Estimates, from a fitted model

# ML-estimated volume per atom [Å³/atom]; ML-estimated formation enthalpy [eV per atom]; ML-estimated room-temperature thermal conductivity [W/(m K)]
RbNi(SeO4)F: 15.17 -1.53 1.94
N7H5Cl4.9Br0.1OTi [P-1]: 15.17 -0.46 1.53
ClH6NaO6Se: 11.56 -1.06 1.16
RbCu2ICl2: 27.5 -1.08 0.345
LaCuTe2: 27.3 -1.17 1.12
TiV2Cu4C2O17: 13.02 -1.60 2.31
In4Se5Cl2: 27.5 -0.81 0.91
CsNbCu2Se4: 27.6 -0.83 1.03